Approximate values from a learned model for real and hypothetical materials (not first-principles results):

ML-r2SCAN+rVV10 and r2SCAN run on ordered Mg0.5Cd0.5Te0.25S0.75 (C2, #5) finished: largest longitudinal e = 0.3 C/m²
ML-r2SCAN+U and HSE06 run on Sc2AlGaCo4O12 (P212121) finished: largest longitudinal e = 0.2 C/m²
ML-r2SCAN meta-GGA run on Cu6GeMoS8 (F-43m, #216) finished: largest longitudinal e = 0.0 C/m²
ML-r2SCAN meta-GGA run on RbZn(CO3)F (P-6c2) finished: largest longitudinal e = 0.0 C/m²
ML-r2SCAN meta-GGA run on Sb2O(SO4)2 (P41212, #92) finished: largest longitudinal e = 0.0 C/m²
ML-r2SCAN meta-GGA run on Ag5VO4F2 (Amm2, #38) finished: largest longitudinal e = 0.4 C/m²
ML-r2SCAN meta-GGA run on ZnIn2SeS3 (P1, #1) finished: largest longitudinal e = 0.3 C/m²
ML-r2SCAN+U and HSE06 run on Na2In3Ag2IrS8 (Pc) finished: largest longitudinal e = 0.4 C/m²